ML-DFT (r2SCAN) predicts that orthorhombic Cu2S4SnZn (010) (Pmn21) has an ionization potential (IP) of 5.1 eV.